Estimates for ideal, clean interfaces

Compound	Method	Remark	Work of separation W_sep [J m-2]
TiRe(100)/Ba₃TiS₅(001) junction	ML-r²SCAN+rVV10	this method failed a lab check: work of separation	1.55
HfB₂(0001)/CoGe(001) junction	ML-r²SCAN+rVV10	-	4.62
P-62m TaN(10-11) on Pcca BiGaO3(001)	ML-r²SCAN+rVV10	this method failed a lab check: work of separation	1.84
YAg(110)/BaPbO₃(001) junction	ML-r²SCAN+rVV10	this method failed a lab check: work of separation	4.78